Estimates for ideal, clean interfaces

formula & theory & work per unit area to separate the interface into two free surfaces [J/m2] \\
\hline
InTe (111) (Fm-3m)/Ag (111) (Fm-3m) interface & ML-r2SCAN+rVV10 & 1.3 \\
LaAsTe (001) (Pnma)/OsP$_2$ (010) (Pnnm) interface & ML-r2SCAN+rVV10 & 1.12 \\